Task: estimate the ML-r2SCAN+rVV10 result for amorphous Si51Zn32Nb17 oxide (remark: a learned potential made the glass).
Answer: density ρ 3.45 g/cm³

Q: What does ML-PBEsol give for the (011) Pt4ZnSi3 surface [Pm, No. 6]?
A: The E_surf is 1.47 J m-2.